Compound	Space group	Functional	Remark	Highest-frequency Γ mode without LO–TO splitting [cm-1]
Sr2Pb(OH)8	P21/c	ML-r2SCAN	without LO-TO splitting	3775